Machine-learning estimates, not calculations

surrogate r2SCAN+rVV10 gives fcc Pt(111) on top of tetragonal TiAlN2(110) [rock salt (100)] a work of separation per unit area of 3.13 J/m2.
surrogate r2SCAN+rVV10 gives L12 Ni3Si(100) on top of tetragonal Zr2Si(001) a work of separation per unit area of 4.62 J/m2.
surrogate r2SCAN+rVV10 predicts that orthorhombic Sr2Nb2O7(010) on top of cubic Ca3SnO(110) has a work of separation per unit area of 1.17 J/m2.
surrogate r2SCAN+rVV10 predicts that orthorhombic Ir2Si(010) on top of hexagonal TaB2(10-11) has a work of separation per unit area of 3.59 J/m2.